Surrogate-model predictions

Crystal  Case  Functional  Remark  Result
monoclinic HfO2  interstitial Cr next to interstitial K  ML-HSE06  -  complex binding energy, Cr_i(+1) + K_i(+1) → Cr_i–K_i(+2) -0.08 eV
4H-SiC  substitutional Au on the Si site paired with Sn occupying one C site at nearest-neighbour distance  ML-predicted HSE06  shallow levels aren't counted  E(+2/+1) − E_VBM 0.24 eV
corundum (Al2O3)  nearest-neighbor pair of a vacant oxygen site and phosphorus in place of one oxygen atom  surrogate HSE06  shallow levels aren't counted  0/-1 charge-state transition energy above the VBM 4.89 eV